Estimates from a network trained on simulations (not simulated directly)

ML-DFT (r2SCAN) gives AlIn9W3N16 (P1) an effective mass of holes of 2.40 m_e.
ML-DFT (r2SCAN) gives NpP2Se6 (Pmmm) an effective mass of holes of 2.27 m_e.
ML-r2SCAN+rVV10 predicts that C5H6Br2N2S2 (Pnma) has an effective mass of holes of 4.6 m_e.
ML-DFT (r2SCAN) predicts that Lu3GaO6 (P-1) has an effective mass of holes of 3.22 m_e.